Rough figures, taken from calculations and perturbed at random

α-Al2O3 [R-3c], gallium atom occupying an aluminum site next to interstitial oxygen
functional: approximate HSE06
remark: the host may rearrange around Ga_Al–O_i(+2)
transition level for +2/+1 relative to the VBM: 0.16 eV

polar orthorhombic HfO2, Sr_Hf substitutional defect paired with one Ti atom in place of a host Hf atom at nearest-neighbour distance
functional: approximate HSE06
remark: the host may rearrange around Sr_Hf–Ti_Hf(0)
transition level above valence band (0/-2): 0.73 eV